# Output of a DFT surrogate for known or invented materials

## amorphous Dy1O1.29N0.14 on monolayer WS2
ML-r2SCAN with hybrid band edges results
remark: a learned potential made the glass; this method failed a lab check; 4f levels left out
barrier height for electrons going from the semiconductor to the insulator: 2.8 eV

## CsSH in P21/m
ML-HSE06 results
estimated band-gap energy: 4.3 eV

## Li3Sm3Ga2Ge13 in P4mm
ML-r2SCAN results
unscreened plasma frequency: 4.0 eV

## Im-3m Li(100) on P-4m2 Ga2AsP(001) [zincblende (100)], fit 3
ML-r2SCAN+rVV10 results
remark: this method failed a lab check
ideal work of separation: 1.9 J m-2

## trigonal tin disulfide (0001) grown on rhombohedral RbNdS2(10-11), lattice match 2
ML-r2SCAN+rVV10 with HSE06 band edges results
remark: 4f levels left out
barrier height for holes going from the film to the substrate: -1.3 eV

## crystalline Hf3MoC4 deposited on amorphous hafnium oxide
ML-r2SCAN results
remark: a learned potential made the glass
work of separation W_sep without relaxation: 2.0 J m-2

## sodium tantalate (120) covered by copper(001)
ML-r2SCAN+rVV10 results
remark: this method failed a lab check
ideal work of separation: 0.8 J m-2

## SrMn9As5 in P63/mmc
ML-r2SCAN results
estimated band-gap energy: 0.0 eV

## Zn3(VO)2(AsO4)4 in Fmm2
ML-HSE06 results
estimated band-gap energy: 3.8 eV

## Ba2Cu7As2P3 in I4/mmm
ML-r2SCAN results
bulk modulus B0: 80 GPa

## Al2IrO6 in Pnnm, interstitial Al
ML-HSE06 results
remark: further charges may be stable
(-/0) acceptor level above the valence band: 1.8 eV

## NaCaAlF6 in P321
ML-r2SCAN results
shear modulus μ: 30 GPa

## Ba2AlO3F in P4/nmm, As on O's site, in the growth that favours it most
ML-r2SCAN with HSE06 band edges results
remark: further charges may be stable
formation energy ΔEf with the Fermi level at the center of the bandgap: 3.7 eV

## amorphous Hf58B25Y17
ML-r2SCAN results
remark: a learned potential made the glass
mass per unit volume: 10.6 g/cm^3

## NaNbO2F2 in P21, missing Na atom, in the growth that favours it most
ML-r2SCAN with HSE06 band edges results
remark: further charges may be stable
formation energy ΔEf with the Fermi level at the center of the bandgap: 1.2 eV

## a-SiO2/a-HfO2 (oxide layer: 50% In + 50% Ti)
ML-r2SCAN results
remark: a learned potential made the glass; this method failed a lab check; the HfO2 is largely crystalline
threshold voltage shift: -0.09 V

## AlNiGe in Pnma
ML-PBEsol results
shear modulus μ: 51 GPa

## film of Nb3In on AlGaN2(0001)
ML-r2SCAN with HSE06 band edges results
remark: this method failed a lab check
n-SBH: 1.2 eV

## TaSn2 on GaN(0001)
ML-r2SCAN with HSE06 band edges results
remark: this method failed a lab check
n-SBH: 0.5 eV

## NaAl5Te8 in P-42m
ML-r2SCAN+rVV10 results
direction-averaged phonon thermal conductivity of the isotopically pure crystal at room temperature from the Boltzmann transport equation with r2SCAN: 2.6 W/(m K)

## LaVO4(001) slab in I41/a, from the bulk band edges
ML-r2SCAN results
ionization potential: 7.3 eV

## Mg3Ga4(PO4)6 in P-1
ML-r2SCAN+U, with HSE06's ε∞ results
ε(0): 8

## β-Al1.5In0.25Ga0.25O3/β-Lu2O3 interface, coherently strained to (010)-oriented β-Al0.25Ga1.75O3
an ML model of a dielectric-dependent hybrid with spin–orbit coupling results
remark: this method failed a lab check
barrier height for holes going from the first layer to the second layer: -0.8 eV

## ordered Mg0.5Cd0.5Te in P-4m2
ML-r2SCAN+rVV10 results
remark: without LO-TO splitting
ω_max(Γ): 260 cm-1